Approximate values: calculated results with some random noise added.

Applied to a Σ5(310) GB in Mo with C substituted at the compressed site, approximate LDA (VASP, on a learned potential's structure, grain ang: 16, relaxed ang: 10) gives the segregation energy normalised per defect as about -2.6 eV.
In the case of a (10-12) grain boundary in Ru with S in hole 1, the segregation energy normalised per defect from approximate r²SCAN (VASP, on a learned potential's structure, cutoff ev: 450, mesh ang: 32, semicore: True) is about -1.44 eV.
The approximate r²SCAN (Ansatz, on a learned potential's structure, coarse mesh) segregation energy normalised per defect for a (20-23) GB in Ru with interstitial C at site 1, S substituting for Ru at the expanded site and the Ru atom at the compressed site removed is -1.4 eV.
The short answer is that the approximate DFT-r2SCAN segregation energy normalised per defect for Ir Σ7(123) GB + S_i (site 1) + S_i (site 2) is -1.6 eV.
For reference, the approximate DFT-r2SCAN segregation energy normalised per defect for a (11-24) grain boundary in Ru with interstitial O at site 1 is -1.3 eV.
The entry for a Σ11(332) grain boundary in Rh with C at interstitial site 1 (2-fold supercell) records the approximate r²SCAN (Ansatz, on a learned potential's structure, mesh ang: 32) segregation energy normalised per defect as -0.49 eV.
The segregation energy normalised per defect obtained with approximate DFT-r2SCAN for a Σ9(221) boundary in iridium with silicon segregated to interstitial site 1 is -1.1 eV.
Checked the approximate r²SCAN (Ansatz, on a learned potential's structure, mesh ang: 32) segregation energy normalised per defect for a (11-21) grain boundary in Ru with interstitial O at site 1 and got -0.78 eV.
For a Σ27(115) grain boundary in Co with substitutional B at the tight site, the segregation energy normalised per defect at the approximate LDA (VASP, mesh ang: 32) level of theory is -1.88 eV.
Approximate r²SCAN (Ansatz, on a learned potential's structure, mesh ang: 45) predicts the segregation energy normalised per defect for a Σ = 19 (116) grain boundary in W with B inserted into cavity 2 to be -3.8 eV.
Approximate HSE06 (Ansatz, on a learned potential's structure, mesh ang: 24) predicts the segregation energy normalised per defect for a Σ3(111) grain boundary in Mo with S in hole 1 to be about -2.6 eV.
As for a (11-23) GB in Ru (configuration 2) with interstitial S at site 1, the segregation energy normalised per defect with approximate DFT-r2SCAN comes out at about -3.01 eV.
Next is a Σ11(113) grain boundary in Co with substitutional S at the loose site, where approximate DFT-r2SCAN puts the segregation energy normalised per defect at about -0.7 eV.
Checked the approximate r²SCAN (Ansatz, on a learned potential's structure, grain ang: 18, mesh ang: 48) segregation energy normalised per defect for the Si-doped W Σ3(112) GB (substitution at the open site) and got -0.13 eV.
Note that the approximate r²SCAN (Ansatz, on a learned potential's structure, mesh ang: 32) segregation energy normalised per defect for a 2-fold supercell of the Σ5(210) copper grain boundary with carbon segregated to interstitial position 2 and the host atom at the spacious site removed is about -0.28 eV.
For reference, the approximate r²SCAN (VASP, on a learned potential's structure, cutoff ev: 450, mesh ang: 32) segregation energy normalised per defect for the O-segregated Σ3(112) Cu GB (2-fold cell, interstitial site 3) is -0.82 eV.
